Learned estimates of DFT results for real and hypothetical materials (not calculations)

Q: What does ML-DFT (r2SCAN) give for amorphous Sb61Y31Ti8 oxynitride with 32% N (remark: a learned potential made the glass)?
A: The per-atom formation energy is -1.84 eV/atom.

Q: What does ML-r2SCAN+D3 give for Ge$_{16}$S$_{22}$Sb$_{62}$ glass (remark: a learned potential made the glass)?
A: The per-atom formation energy is -0.03 eV/atom.

Q: What does ML-DFT (r2SCAN) give for Y$_{0.67}$Ta$_{0.23}$Si$_{0.1}$O$_{1.78}$ glass (remark: a learned potential made the glass)?
A: The per-atom formation energy is -3.46 eV/atom.

Q: What does ML-DFT (r2SCAN) give for amorphous Sn56Ti44 oxide (remark: a learned potential made the glass)?
A: The per-atom formation energy is -2.32 eV/atom.

Q: What does ML-DFT (r2SCAN) give for Si$_{0.44}$Y$_{0.38}$Al$_{0.1}$Ti$_{0.08}$O$_{1.76}$ glass (remark: a learned potential made the glass)?
A: The per-atom formation energy is -3.31 eV/atom.

Q: What does ML-r2SCAN+D3 give for As$_{8}$Ga$_{14}$Ge$_{2}$S$_{8}$Se$_{68}$ glass (remark: a learned potential made the glass)?
A: The per-atom formation energy is -0.17 eV/atom.

Task: estimate the ML-DFT (r2SCAN) result for amorphous Fe58Y22Sc15Si5 oxide (remark: a learned potential made the glass).
Answer: per-atom formation energy -2.86 eV/atom

Task: estimate the ML-DFT (r2SCAN) result for Si$_{0.58}$Mg$_{0.37}$Y$_{0.05}$O$_{1.605}$ glass (remark: a learned potential made the glass).
Answer: per-atom formation energy -2.97 eV/atom

Task: estimate the ML-r2SCAN+D3 result for Ge$_{37}$Sb$_{3}$Se$_{60}$ glass (remark: a learned potential made the glass).
Answer: per-atom formation energy -0.17 eV/atom

Q: What does ML-r2SCAN+D3 give for As$_{3}$Se$_{95}$Si$_{2}$ glass (remark: a learned potential made the glass)?
A: The per-atom formation energy is 0.05 eV/atom.

Task: estimate the ML-DFT (r2SCAN) result for amorphous Si50Sc32Ta18 oxide (remark: a learned potential made the glass).
Answer: per-atom formation energy -3.14 eV/atom

Task: estimate the ML-DFT (r2SCAN) result for amorphous Si50Ta28Ca22 oxynitride with 35% N (remark: a learned potential made the glass).
Answer: per-atom formation energy -2.32 eV/atom